Approximate values: calculated results with some random noise added.

The table lists the approximate PBE0 metastable charge-state transition level (6+/5+) referenced to the VBM for the F_O–N_O pair in HZO (HfZrO4) (Pc, ordered alloy phase) (remark: the host may rearrange around F_O–N_O(+6); F_O–N_O(+6) may not be converged) as 1.15 eV.
The approximate HSE functional places the metastable charge-state transition level (2-/3-) referenced to the VBM for In on Hf's site in HfO2 (Pca21) (remark: some electrons of In_Hf(-3) may be the host's own; the host may rearrange around In_Hf(-3)) at 5.1 eV.
Note on the Sc_Hf–Y_Hf pair in HZO (HfZrO4) (Pc, ordered alloy phase): metastable charge-state transition level (-/2-) referenced to the VBM with approximate r²SCAN is about -0.05 eV.
If you need the metastable charge-state transition level (+/0) referenced to the VBM for the O_P–H_i pair in gallium phosphide (GaP), approximate r²SCAN gives about -0.18 eV.
For a system consisting of the Si_Ga–F_i pair in gallium nitride (GaN), the approximate HSE metastable charge-state transition level (+/0) referenced to the VBM is 0.3 eV.
In this work, the metastable charge-state transition level (2-/3-) referenced to the VBM for Ca on Hf's site next to In on Hf's site in monoclinic HfO2 (P21/c) at the approximate HSE level is about 1.3 eV.
Here the metastable charge-state transition level (6+/5+) referenced to the VBM for the N_O–Sb_Sn pair in rutile tin dioxide (remark: N_O–Sb_Sn(+6) may not be converged; the host may rearrange around N_O–Sb_Sn(+6)) is given by approximate r²SCAN as 0.22 eV.
Result for Si_Y in cubic yttrium oxide (Ia-3), approximate PBE0 level, metastable charge-state transition level (0/-) referenced to the VBM: 5.01 eV.
Property: metastable charge-state transition level (-/2-) referenced to the VBM; system: the Hf_Si–V_Si pair in α-quartz silica (remark: the host may rearrange around Hf_Si–v_Si(-1); Hf_Si–v_Si can rearrange into a lower defect); approximate PBE0 value: 6.46 eV.
At the approximate PBE0 level, the metastable charge-state transition level (0/-) referenced to the VBM for O_i in baddeleyite-type hafnium oxide is about 3.59 eV.
According to approximate r²SCAN, the metastable charge-state transition level (0/-) referenced to the VBM for the Al_Si–As_Si pair in α-quartz silica (P3_221) equals about 4.5 eV.
For the metastable charge-state transition level (+/0) referenced to the VBM for the O_As–Te_As pair in gallium arsenide (GaAs) (remark: the host may rearrange around O_As–Te_As(0)), the approximate r²SCAN value is -0.34 eV.
At the approximate HSE level, the metastable charge-state transition level (5+/4+) referenced to the VBM for the N_O–H_i pair in IGZO (InGaZnO4) (P2/m, ordered alloy phase) (remark: N_O–H_i(+5) may not be converged) is 0.1 eV.
Method: approximate HSE; property: metastable charge-state transition level (6+/5+) referenced to the VBM; structure: the N_i–N_i pair in monoclinic hafnium oxide (P2_1/c) (remark: N_i–N_i(+6) may not be converged); value: about 0.54 eV.
Using approximate HSE, we find that the metastable charge-state transition level (+/0) referenced to the VBM for the Si_Ge–V_O pair in argutite (germanium dioxide) is 2.6 eV.
With the approximate r²SCAN functional, the metastable charge-state transition level (-/2-) referenced to the VBM for the Mg_Sc–Si_Sc pair in cubic scandium oxide works out to about 4.60 eV.
With exchange and correlation described by approximate HSE, the metastable charge-state transition level (-/2-) referenced to the VBM for O_i in monoclinic hafnium oxide is about 2.1 eV.
